# Properties predicted by machine learning for real and hypothetical materials (not first-principles results)

amorphous Se0.61Si0.26In0.13 | ML-r²SCAN+rVV10 (remark: a learned potential made the glass) | ρ: 3.91 g/cm³
amorphous Ca61Ge22Y17 | ML-DFT (r2SCAN) (remark: a learned potential made the glass) | ρ: 2.57 g/cm³
glassy Zr–Si–B–O–N (31.3 at.% Zr, 5.9 at.% Si, 2 at.% B, 28 at.% O and 32.9 at.% N) | ML-r²SCAN+rVV10 (remark: a learned potential made the glass) | ρ: 5.16 g/cm³
amorphous Co0.48Ta0.32Fe0.12P0.08 | ML-DFT (r2SCAN) (remark: a learned potential made the glass) | ρ: 12.16 g/cm³